Rough figures, taken from calculations and perturbed at random

monoclinic HfO2 [P21/c], Ba on Hf's site next to interstitial H / approximate HSE06 (remark: the host may rearrange around Ba_Hf–H_i(+1)) / (+/−) thermodynamic transition level above the valence band edge 1.89 eV
monoclinic zirconia, yttrium–yttrium complex (Y_Zr–Y_Zr) / approximate HSE06 / E_bind for neutral defects (positive = bound) 0.88 eV
cubic diamond (carbon), aluminum–hydrogen complex (Al_C–Hᵢ) / approximate HSE06 / E_bind for (Al_C-Hᵢ)²⁻ formed from Al_C⁻ + Hᵢ⁻ (positive = bound) -1.25 eV
rhombohedral lanthanum aluminate, lanthanum–oxygen divacancy (V_La–V_O) / approximate HSE06 / E_bind for (V_La-V_O)⁻ formed from V_La³⁻ + V_O²⁺ (positive = bound) 1.05 eV